Calculated results with some random noise added

4H-SiC (P63mc), Ge on Si's site next to a vacancy of C | approximate HSE | Eb (positive if bound) for (Ge_Si-V_C)⁻¹ from Ge_Si⁰ + V_C⁻¹: 0.84 eV